README: all listed values are machine-learned estimates of what the stated method would give and should not be cited as calculations or measurements. Some random noise has been added.

Our ML-predicted r2SCAN+rVV10 estimate of the relaxed work of separation (cost per unit area of detaching the film, with the impurity on the more favourable face) for a layer of Ti(0001) on a substrate of rock salt-type HfC(001) with S at 3.7 atoms per nm² sandwiched between them (remark: this method has passed no lab check, and failed one on pairs that react) is 2.6 J/m2.
The bulk-to-interface segregation energy obtained with ML-predicted r2SCAN for the Ta_i defect placed at the Rh2Si-on-Si(111) interface (remark: an idealized interface) is -3.0 eV.
The ML-predicted r2SCAN best-site segregation energy (interface minus semiconductor interior) for Ga on the Si sublattice at an interface site in the amorphous Y0.8Al0.2O1.5/Si(001) stack (remark: an idealized interface; a learned potential made the glass) is -0.28 eV.
Next is the nearest-neighbour configuration of Sb on the C sublattice and Si on a host lattice site in diamond, where ML-predicted HSE06 puts the binding energy (energy released when two neutral defects form a neutral pair) at about -2.08 eV.
The segregation energy per dopant atom obtained with ML-predicted r2SCAN for As occupying one Ge site located at the Ge(001)/Ga boundary (remark: an idealized interface) is -1.02 eV.
We report the ML-predicted r2SCAN work of separation (relaxed separated slabs minus the joined interface, per unit area, with the impurity on its preferred side) for AgMg(110) in contact with N-ended ε-Fe2N-type Ta2N(11-21) across an interface containing 3.9 atoms of Si per square nanometre (remark: not checked against measurements) as about 1.7 J/m².
The entry for the defect in germanium made by adding the F interstitial to a dopant-vacancy complex of composition C4V records the ML-predicted HSE06 incremental binding energy (separate cluster and interstitial minus the combined complex, all neutral) as 1.9 eV.
ML-predicted HSE06 predicts the neutral-pair binding energy (positive when the pair is more stable than its separate neutral parts) for a complex of Mg at a site normally held by Si and Fe substituting for Si at nearest-neighbour separation in silicon to be 1.1 eV.
ML-predicted r2SCAN relaxed work of separation for Au(001) on ScB2(10-11) (aluminium diboride structure) with 5.7 H atoms per square nanometre trapped beneath the film (remark: not checked against measurements): 1.2 J/m².
Next is the Bi_Si substitutional defect at the interface between amorphous Ta0.6Si0.4O2.3 and Si(001) (remark: an idealized interface; a learned potential made the glass), where ML-predicted r2SCAN puts the best-site segregation energy at -0.2 eV.
As for Zr-ended orthorhombic perovskite-type SrZrO3(101) coated with Cr(110), with Cr at a dose of 1.0e15 cm^-2 at the boundary (remark: this method failed a lab check: a work of adhesion's change between two substrates), the relaxed separation work with ML-predicted r2SCAN+rVV10 comes out at about 2.1 J/m².
What does ML-predicted r2SCAN+rVV10 give for the relaxed separation energy per unit area of Bi(0001) in contact with TaN-ended TaN(10-11) (tungsten carbide structure) across an interface containing an amount of Mg equivalent to 1/3 ML (remark: this method has passed no lab check, and failed one on pairs that react)? about 1.31 J/m2.
The value we adopt for the ML-predicted r2SCAN best-site segregation energy of the Zr5Ge3/Si(001) interface with an extra F atom between lattice sites (remark: an idealized interface) is -1.7 eV.
This section concerns substitutional Sn where amorphous Hf0.6Mg0.4O1.6 meets Si(001) (remark: an idealized interface; a learned potential made the glass), whose segregation energy (best interface site versus semiconductor bulk, negative values favour pile-up) in ML-predicted r2SCAN is -0.2 eV.
Going by ML-predicted HSE06, the complex binding energy (sum of the two neutral formation energies minus that of the neutral pair) for one Zn atom in an interstitial position captured by the Ge monovacancy in SiGe, ordered as zinc blende (the real alloy is random) should be 4.1 eV.
Question: For a single Zn interstitial at the boundary between Ge(001) and a film of Pt2Ge (Fe2P type) (remark: an idealized interface), what is the segregation energy (dopant energy at the best interface site minus that inside the semiconductor) in ML-predicted r2SCAN? Answer: about -2.3 eV.
Modelling the Sc interstitial at an interface site in the amorphous AlLaO3/Ge(001) stack (remark: an idealized interface; a learned potential made the glass) with ML-predicted r2SCAN, one finds that the interfacial segregation energy is about -4.7 eV.
As for Sc at an interstitial site at the interface that Ge(111) forms with Tl (remark: an idealized interface), the segregation energy (minimum dopant energy over interface sites minus its energy within the semiconductor) with ML-predicted r2SCAN comes out at -2.0 eV.
